Estimates, from a fitted model

compound | ML-estimated band gap [eV]
SrCu2S2: 2.50
Li16Nb2N7.76F0.24O: 3.51
Sb2CuAuSe4: 0.91
Na2NiH4(SeS5)2: 2.00
monoclinic AlSiH9C3Br2O (P21/c, no. 14): 5.37
TbH1.6S0.28O0.42: 2.70
Cu0.5SnNa1.225Cs0.525S4: 1.75
LaMgIn5O10: 3.67
Co(BiTe2)2: 0.07
Cmcm BaZn0.2Mg0.8SO: 4.00
Tm4Zr3O12: 5.16
RbSmTe2: 2.21
Sc1.98S0.09Se2.91: 1.44
CuNb3(IrS3)4: 0.83
In1.01Cu0.6Se2.4: 0.91
triclinic VSr2BiO6 (P-1, no. 2): 2.84